ML estimates for materials that may not exist.

We ran ML-r²SCAN with HSE06's shift on a-Se49Ge33P18 (remark: a learned potential made the glass; this method failed a lab check) and found that its predicted E_Tauc is 1.19 eV.
When a-TaO1.25N0.83 is calculated with ML-r²SCAN with HSE06's shift (remark: a learned potential made the glass; this method failed a lab check), the predicted E_Tauc is 3.29 eV.
We ran ML-r²SCAN with HSE06's shift on a-SiO2–PbO–BaO (72 mol% SiO2, 18 mol% PbO, 10 mol% BaO) (remark: a learned potential made the glass; this method failed a lab check) and found that its predicted E_Tauc is 4.82 eV.
We ran ML-r²SCAN with HSE06's shift on a-Si0.54B0.46O1.12N0.43 (remark: a learned potential made the glass; this method failed a lab check) and found that its predicted E_Tauc is 5.49 eV.
When a-TiO2–GeO2–La2O3 (59.9 mol% TiO2, 27.1 mol% GeO2, 13 mol% La2O3) is calculated with ML-r²SCAN with HSE06's shift (remark: a learned potential made the glass; this method failed a lab check), the predicted E_Tauc is 4.35 eV.
We ran ML-r²SCAN with HSE06's shift on a-Se57Si24Zn19 (remark: a learned potential made the glass; this method failed a lab check) and found that its predicted E_Tauc is 2.30 eV.
When amorphous Ge21Sb20As54Te5 is calculated with ML-r²SCAN with HSE06's shift (remark: a learned potential made the glass; this method failed a lab check), the predicted E_Tauc is 0.44 eV.
When a-Si0.53Ge0.2Zr0.16B0.11O1.61N0.22 is calculated with ML-r²SCAN with HSE06's shift (remark: a learned potential made the glass; this method failed a lab check), the predicted E_Tauc is 4.96 eV.
We ran ML-r²SCAN with HSE06's shift on a-Sc2O3–HfO2–P2O5 (35.8 mol% Sc2O3, 54 mol% HfO2, 10.2 mol% P2O5) (remark: a learned potential made the glass; this method failed a lab check) and found that its predicted E_Tauc is 5.58 eV.
We ran ML-r²SCAN with HSE06's shift on a-SiO2–Ga2O3 (77.3 mol% SiO2, 22.7 mol% Ga2O3) (remark: a learned potential made the glass; this method failed a lab check) and found that its predicted E_Tauc is 4.86 eV.
When amorphous Nb58La29Ti13 oxide is calculated with ML-r²SCAN with HSE06's shift (remark: a learned potential made the glass; this method failed a lab check), the predicted E_Tauc is 4.37 eV.
We ran ML-r²SCAN with HSE06's shift on a-Al2O3–SiO2–MgO–B2O3 (40.7 mol% Al2O3, 31.4 mol% SiO2, 25.7 mol% MgO, 2.1 mol% B2O3) (remark: a learned potential made the glass; this method failed a lab check) and found that its predicted E_Tauc is 5.69 eV.
When a-Ga2O3-GeO2-K2O (molar ratio 93.2:5.8:1) is calculated with ML-r²SCAN with HSE06's shift (remark: a learned potential made the glass; this method failed a lab check), the predicted E_Tauc is 3.31 eV.
We ran ML-r²SCAN with HSE06's shift on amorphous Al37La37Hf26 oxynitride with 31% N (remark: a learned potential made the glass; this method failed a lab check) and found that its predicted E_Tauc is 3.80 eV.
We ran ML-r²SCAN with HSE06's shift on amorphous Fe67P23Nb10 oxide (remark: a learned potential made the glass; this method failed a lab check) and found that its predicted E_Tauc is 4.14 eV.
When amorphous Ag41Sb22S37 is calculated with ML-r²SCAN with HSE06's shift (remark: a learned potential made the glass; this method failed a lab check), the predicted E_Tauc is 1.08 eV.